Neural-network predictions for possibly hypothetical materials

KLa3GeTe3 (space group I4132), at 300 K by ML-r²SCAN+rVV10 -> isotopically pure κ_ph 3.5 W m⁻¹ K⁻¹
Mn3Ge2O10 (space group Cm), at 300 K by ML-DFT-r2SCAN -> isotopically pure κ_ph 27.6 W m⁻¹ K⁻¹
CaCoGe2O6 (space group C2/c), at 300 K by ML-r²SCAN+U -> isotopically pure κ_ph 5.4 W m⁻¹ K⁻¹
ordered CaMg1.5Hg0.5ZrS5 (space group P21) by ML-r²SCAN+rVV10 -> average LTC at 300 K excluding isotope scattering, from r2SCAN Boltzmann transport calculations 1.05 W m⁻¹ K⁻¹
Sr2PtMnO6 (space group R-3), at 300 K by ML-r²SCAN+U -> isotopically pure κ_ph 2.24 W m⁻¹ K⁻¹
LiAl2Se3I (space group P1), temperature: 300 by ML-DFT-r2SCAN -> average LTC at 300 K excluding isotope scattering, from r2SCAN Boltzmann transport calculations 3.17 W m⁻¹ K⁻¹
C4H12N4O6 (space group C2/c), at 300 K by ML-r²SCAN+rVV10 -> isotopically pure κ_ph 2.31 W m⁻¹ K⁻¹
CsGdBeF6 (space group P21/m), at 300 K by ML-DFT-r2SCAN -> isotopically pure κ_ph 1.19 W m⁻¹ K⁻¹